Neural-network predictions.

[ML-DFT-r2SCAN] ordered Cd0.8Mg0.2O (I4/m) (remark: without LO-TO splitting): highest-frequency Γ mode without LO–TO splitting = 460 cm⁻¹
[ML-DFT-r2SCAN] Ca3BN3 (P4/mmm) (remark: without LO-TO splitting): highest-frequency Γ mode without LO–TO splitting = 1718 cm⁻¹
[ML-r²SCAN+rVV10] UB6I2Cl13 (C2/m) (remark: without LO-TO splitting): highest-frequency Γ mode without LO–TO splitting = 1032 cm⁻¹
[ML-DFT-r2SCAN] YV6As4 (P-6m2) (remark: without LO-TO splitting): highest-frequency Γ mode without LO–TO splitting = 314 cm⁻¹